Estimated by a model fitted to DFT

TiSi2(111) [Fddd]/SnO2(100); ML-estimated r2SCAN+rVV10 (remark: this method failed a lab check: work of separation); work of separation: 1.96 J/m²